compound & symmetry & case & theory & surface energy [J/m²] \\
\hline
LiB$_2$AtH$_7$ & Cmcm, orthorhombic & (110) face & ML-r²SCAN+rVV10 & 0.13 \\